Predictions of a model fitted to DFT for known or invented materials (not calculations).

When a neutral O monovacancy in ordered Ba$_{0.2}$Sr$_{0.8}$O (C2/m) (O-rich) is calculated with ML-r2SCAN, the change in net magnetisation is 0.00 μB.
When a neutral O monovacancy in CaTeO$_3$ (P2$_1$/c) (O-rich) is calculated with ML-r2SCAN, the change in net magnetisation is 0.00 μB.
We ran ML-r2SCAN on a neutral Ca monovacancy in CaNi$_5$N$_3$ (Cmcm) (Ca-rich) and found that its change in net magnetisation is 0.01 μB.
We ran ML-r2SCAN on a neutral O monovacancy in AgFeO$_2$ (Pna2$_1$) (O-rich) and found that its change in net magnetisation is -0.01 μB.
When a neutral Sr vacancy in SrHf2(P2O7)2 (P-1) (Sr-rich) is calculated with ML-r2SCAN+U, the change in net magnetisation is 1.82 μB.
We ran ML-r2SCAN on a neutral O monovacancy in Na$_2$Sn$_4$O$_9$ (P$\bar{3}$c1) (O-rich) and found that its change in net magnetisation is 0.00 μB.
When a neutral O monovacancy in Y$_2$VO$_5$ (C2/c) (O-rich) is calculated with ML-r2SCAN+U, the change in net magnetisation is 1.94 μB.
When a neutral O monovacancy in orthorhombic antiperovskite Ca$_3$SiO (Pnma) (O-rich) is calculated with ML-r2SCAN, the change in net magnetisation is 0.00 μB.